Estimates from a network trained on simulations for known or invented materials (not simulated directly).

* Zr14SnW7 in Pc, (010) surface: ML-r²SCAN surface energy γ 2.02 J/m²
* Hf7Ta8TiSb8 in I4/mmm: ML-HSE06 with spin-orbit coupling estimated energy band gap 0.00 eV
* α-GaGeTe(0001)/orthorhombic SrCO3(100) stack: ML-r2SCAN+rVV10 with HSE06 band edges ΔEv (GaGeTe relative to SrCO3) 2.60 eV
* BeAl2O4(101) with a Co(0001) overlayer: ML-r2SCAN+rVV10 with HSE06 band edges n-type Schottky barrier 4.60 eV